Machine-learning estimates for materials that may not exist:

* potassium pentafluoroaluminate (K2AlF5) in P4/mmm: ML-r2SCAN electron effective mass 0.60 m_e
* amorphous aluminum silicon hafnium oxide (Si/(Al+Si+Hf) = 0.12, Hf/(Al+Si+Hf) = 0.03): ML-r2SCAN (remark: a learned potential made the glass) static dielectric constant 8.3
* GaGeSe in C2: ML-r2SCAN ε_s 11.5
* Al2Au3Ga4Si in Pmmm: ML-r2SCAN ω_p 6.16 eV